Estimated by a model fitted to DFT

{"formula": "Si", "case": "substitutional In neighboring substitutional Pd (In_Si–Pd_Si)", "xc": "ML-estimated HSE06 hybrid DFT", "E_bind for (In_Si-Pd_Si)[-1] from In_Si[-1] + Pd_Si[0] (positive if bound) [eV]": 0.59}
{"formula": "anatase TiO2", "sg": "#141", "case": "Br dopant on an O site neighboring a C dopant on a Ti site (Br_O–C_Ti)", "xc": "ML-predicted HSE06 hybrid DFT", "E_bind for (Br_O-C_Ti)[+1] from Br_O[+1] + C_Ti[0] (positive if bound) [eV]": 1.11}
{"formula": "HfO2", "sg": "#29", "case": "Ta dopant on a Hf site neighboring a Ti dopant on a Hf site (Ta_Hf–Ti_Hf)", "xc": "surrogate HSE06 hybrid DFT", "E_bind for neutral pair from neutral constituents (positive if bound) [eV]": 1.26}
{"formula": "wurtzite AlN", "sg": "P63mc", "case": "K on Al's site next to interstitial Cl", "xc": "ML-estimated HSE06 hybrid DFT", "E_bind for (K_Al-Cl_i)[-3] from K_Al[-2] + Cl_i[-1] (positive if bound) [eV]": -0.18}
{"formula": "Ge", "case": "substitutional C neighboring substitutional Te (C_Ge–Te_Ge)", "xc": "ML-estimated HSE06 hybrid DFT", "E_bind for Fermi level at the conduction band minimum (positive if bound) [eV]": 0.42}
{"formula": "beta-Ga2O3", "sg": "#12", "case": "S dopant on an O site neighboring interstitial O (S_O–O_i)", "xc": "ML-predicted HSE06 hybrid DFT", "E_bind for neutral pair from neutral constituents (positive if bound) [eV]": 0.58}
{"formula": "cubic In2O3", "case": "Ag dopant on an In site neighboring a Co interstitial (Ag_In–Co_i)", "xc": "surrogate HSE06 hybrid DFT", "E_bind for (Ag_In-Co_i)[+2] from Ag_In[0] + Co_i[+2] (positive if bound) [eV]": 1.63}
{"formula": "alpha-quartz SiO2", "sg": "#154", "case": "Ga dopant on a Si site neighboring a Sb dopant on a Si site (Ga_Si–Sb_Si)", "xc": "ML-predicted HSE06 hybrid DFT", "E_bind for neutral pair from neutral constituents (positive if bound) [eV]": 4.59}
{"formula": "2H-WSe2", "case": "Re dopant on a W site neighboring a Sn dopant on a W site (Re_W–Sn_W)", "xc": "surrogate HSE06 hybrid DFT", "E_bind for (Re_W-Sn_W)[0] from Re_W[+1] + Sn_W[-1] (positive if bound) [eV]": 0.4}
{"formula": "GaN", "case": "Mn dopant on a Ga site neighboring a Re dopant on a Ga site (Mn_Ga–Re_Ga)", "xc": "estimated HSE06 hybrid DFT", "E_bind for neutral pair from neutral constituents (positive if bound) [eV]": 1.88}
{"formula": "GaAs", "case": "Mn dopant on a Ga site neighboring an O interstitial (Mn_Ga–O_i)", "xc": "ML-HSE06 hybrid DFT", "E_bind for Fermi level at the conduction band minimum (positive if bound) [eV]": 0.21}
{"formula": "C", "sg": "Fd-3m", "case": "interstitial Cr next to interstitial F", "xc": "surrogate HSE06 hybrid DFT", "E_bind for (Cr_i-F_i)[-1] from Cr_i[0] + F_i[-1] (positive if bound) [eV]": 1.11}
{"formula": "4H-SiC", "sg": "#186", "case": "Ti dopant on a Si site neighboring a Zn dopant on a C site (Ti_Si–Zn_C)", "xc": "estimated HSE06 hybrid DFT", "E_bind for (Ti_Si-Zn_C)[-1] from Ti_Si[0] + Zn_C[-1] (positive if bound) [eV]": 0.82}
{"formula": "zincite (ZnO)", "case": "complex of arsenic on the zinc site and boron on the zinc site", "xc": "ML-predicted HSE06 hybrid DFT", "E_bind for (As_Zn-B_Zn)[+4] from As_Zn[+3] + B_Zn[+1] (positive if bound) [eV]": -0.9}
{"formula": "α-Al2O3", "case": "Sc dopant on an Al site neighboring a Cl interstitial (Sc_Al–Cl_i)", "xc": "surrogate HSE06 hybrid DFT", "E_bind for (Sc_Al-Cl_i)[-1] from Sc_Al[0] + Cl_i[-1] (positive if bound) [eV]": 0.8}
{"formula": "zinc-blende SiGe", "sg": "F-43m", "case": "C on Si's site next to Ga on Si's site, an ordered alloy", "xc": "estimated HSE06 hybrid DFT", "E_bind for neutral pair from neutral constituents (positive if bound) [eV]": 0.09}
{"formula": "rutile SnO2", "case": "Cd dopant on a Sn site neighboring a Si dopant on a Sn site (Cd_Sn–Si_Sn)", "xc": "ML-estimated HSE06 hybrid DFT", "E_bind for neutral pair from neutral constituents (positive if bound) [eV]": 0.87}
{"formula": "CaF2", "sg": "Fm-3m", "case": "Te on F's site next to interstitial O", "xc": "ML-estimated HSE06 hybrid DFT", "E_bind for neutral pair from neutral constituents (positive if bound) [eV]": 2.18}
{"formula": "HfZrO4", "sg": "Pc", "case": "Ga on Hf's site next to Sc on Hf's site, an ordered alloy", "xc": "ML-predicted HSE06 hybrid DFT", "E_bind for (Ga_Hf-Sc_Hf)[+1] from Ga_Hf[+1] + Sc_Hf[0] (positive if bound) [eV]": 0.88}
{"formula": "rutile GeO2", "sg": "#136", "case": "Li dopant on a Ge site neighboring a Zr dopant on a Ge site (Li_Ge–Zr_Ge)", "xc": "estimated HSE06 hybrid DFT", "E_bind for (Li_Ge-Zr_Ge)[+1] from Li_Ge[+1] + Zr_Ge[0] (positive if bound) [eV]": 0.46}
{"formula": "sinoite (Si2N2O)", "case": "In dopant on a Si site neighboring a Si monovacancy (In_Si–V_Si)", "xc": "ML-predicted HSE06 hybrid DFT", "E_bind for (In_Si-V_Si)[-4] from In_Si[-1] + V_Si[-3] (positive if bound) [eV]": -0.94}
{"formula": "β-Si3N4", "sg": "#176", "case": "Al dopant on a Si site neighboring an O dopant on a N site (Al_Si–O_N)", "xc": "ML-predicted HSE06 hybrid DFT", "E_bind for (Al_Si-O_N)[0] from Al_Si[-1] + O_N[+1] (positive if bound) [eV]": 1.3}
{"formula": "MgO", "case": "As dopant on a Mg site neighboring an Y dopant on a Mg site (As_Mg–Y_Mg)", "xc": "ML-estimated HSE06 hybrid DFT", "E_bind for (As_Mg-Y_Mg)[-2] from As_Mg[-1] + Y_Mg[0] + e⁻ (positive if bound) [eV]": 1.64}
{"formula": "monoclinic ZrO2", "case": "Si dopant on an O site neighboring a Ti dopant on a Zr site (Si_O–Ti_Zr)", "xc": "ML-estimated HSE06 hybrid DFT", "E_bind for (Si_O-Ti_Zr)[-3] from Si_O[-2] + Ti_Zr[-1] (positive if bound) [eV]": 0.1}